According to ML-r2SCAN+rVV10, Pb(111) on NbSi2(11−21) (C40 structure) (remark: this method failed a lab check) has an interface separation energy of 1.44 J m⁻².
According to ML-r2SCAN+rVV10, NiAl(110) on top of Mo2N(101) (anti-anatase structure) (remark: this method failed a lab check) has an interface separation energy of 3.08 J m⁻².
According to ML-r2SCAN+rVV10, Pt(001) on ZnWO4(010) (wolframite structure) (remark: this method failed a lab check) has an interface separation energy of 0.91 J m⁻².
At the ML-r2SCAN+rVV10 level, In(101) on top of YB6(111) (calcium hexaboride structure) (remark: this method failed a lab check) shows an interface separation energy of 0.95 J m⁻².
According to ML-r2SCAN+rVV10, Bi(0001) on ZrSi(210) (FeB structure) (remark: this method failed a lab check) has an interface separation energy of 0.88 J m⁻².
At the ML-r2SCAN+rVV10 level, CuPd(110) on top of Ti-terminated Ti2SnC(0001) (211 MAX structure) (remark: this method failed a lab check) shows an interface separation energy of 4.87 J m⁻².
At the ML-r2SCAN+rVV10 level, K(110) on top of PtCoO2(01−12) (delafossite structure) (remark: this method failed a lab check) shows an interface separation energy of 1.54 J m⁻².
At the ML-r2SCAN+rVV10 level, Co(0001) on CaTiO3(001) (orthorhombic perovskite structure) (remark: this method failed a lab check) shows an interface separation energy of 1.29 J m⁻².
At the ML-r2SCAN+rVV10 level, Ir(111) on top of SiC(110) (zinc blende structure) (remark: this method failed a lab check) shows an interface separation energy of 4.02 J m⁻².
At the ML-r2SCAN+rVV10 level, Pd(111) on NiGe(210) (MnP structure) (remark: this method failed a lab check) shows an interface separation energy of 3.21 J m⁻².
According to ML-r2SCAN+rVV10, Nb(110) on top of BaF2(111) (fluorite structure) (remark: this method failed a lab check) has an interface separation energy of 0.66 J m⁻².
According to ML-r2SCAN+rVV10, Ba(110) on top of SnO2-terminated BaSnO3(001) (cubic perovskite structure) (remark: this method failed a lab check) has an interface separation energy of 2.62 J m⁻².